Machine-learning estimates, not calculations

According to ML-predicted HSE06, interstitial Fe in charge state +3 in ZrO2 (tetragonal) has a migration barrier of 2.19 eV.